We used a machine-learned model to estimate what the named method would give for every value below; these are not calculations or measurements. Some random noise has been added.

Property: film-substrate work of separation (including relaxation, with the impurity remaining on the surface where it is more stable); system: the In(101)/SiC(11-20) (4H structure) interface after the addition of 8.4 atoms/nm² of Cl (remark: this method failed its lab check); estimated r2SCAN+rVV10 value: 1.5 J/m2.
System: the Ga monovacancy immediately neighbouring the Cu interstitial in GaP (remark: all defects neutral); functional: estimated HSE06; pairwise binding energy: 4.6 eV.
Property: segregation energy per dopant atom; system: a single Pd interstitial where Sn meets Si(001) (remark: an idealized interface); estimated r2SCAN value: -1.85 eV.
Estimated HSE06 puts the trap binding energy (last interstitial only, all species neutral, positive if trapped) for the defect in Ge made by adding interstitial Pd to a complex of one vacancy and one N on adjoining lattice sites at 3.01 eV.
In this work, the defect binding energy (pair and separate parts all uncharged, positive means bound) for a defect pair in SiGe (F-43m) with C at a site normally held by Ge next to Co at an interstitial site at the estimated HSE06 level is 1.1 eV.
For the neutral-pair binding energy (positive when the pair is more stable than its separate neutral parts) of the nearest-neighbour configuration of a single Al interstitial and Hf on the Ge sublattice in SiGe, ordered as zinc blende (the real alloy is random), estimated HSE06 yields 2.85 eV.
Within the estimated HSE06 approximation, the neutral-pair binding energy (positive when the pair is more stable than its separate neutral parts) for a single S atom replacing Se paired with an extra Ni atom between lattice sites at nearest-neighbour distance in WSe2 (P63/mmc) takes the value 0.36 eV.
In estimated HSE06, the pair binding energy (energy of the isolated neutral defects minus that of the neutral pair) associated with a defect pair in SiGe, ordered as zinc blende (the real alloy is random) with substitutional In on the Si site next to one Sn atom in place of a host Si atom is -0.15 eV.
At the estimated HSE06 level, the binding energy (separated minus paired, all defects neutral) for a single Al interstitial and interstitial W on neighbouring sites in SiGe, ordered as zinc blende (the real alloy is random) is about 0.8 eV.
The predicted pairing energy (isolated neutral defects minus neutral pair, positive if bound) for the first-neighbour pair formed by substitutional B and Co on a host lattice site in germanium, using estimated HSE06, is 0.28 eV.
The estimated r2SCAN+rVV10 interfacial work of separation (both surfaces relaxed, impurity retained by the one that binds it more strongly) for the Pb(111)/baddeleyite-type ZrO2(-111) interface with Cl at a coverage of 0.75 ML (remark: this method failed a lab check: a work of adhesion's change between two substrates) is 0.8 J/m².
The value we adopt for the estimated r2SCAN+rVV10 relaxed work of separation (impurity left on the energetically preferred surface) of Al-ended 211 MAX-type Ti2AlN(0001) covered first with 7.3 O atoms per square nanometre and then with Co(0001) (remark: this method has passed no lab check, and failed one on pairs that react) is 2.3 J/m2.
With exchange and correlation described by estimated r2SCAN, the segregation energy for one Ge atom in place of a host Si atom at the junction of LaB6 (relaxed from COD 2104747) and Si(111) (remark: an idealized interface) is -0.2 eV.
Q: What is the estimated HSE06 binding energy (energy released when two neutral defects form a neutral pair) for one C atom in place of a host Ce atom and a single Bi atom replacing O side by side in CeO2? A: 7.6 eV.
Within the estimated HSE06 approximation, the neutral-state binding energy for 4H-SiC containing interstitial Cr and the S_C substitutional defect as nearest neighbours takes the value 0.39 eV.
The table lists the estimated HSE06 overall binding energy for a cluster of two Sb and two Bi substituted next to a vacancy in Si (Fd-3m) (remark: all defects neutral) as about 6.7 eV.
We consider MoS2 (P63/mmc) containing the Ru_i defect and a single Cr interstitial as nearest neighbours (remark: all defects neutral), for which the estimated HSE06 binding energy is 1.5 eV.
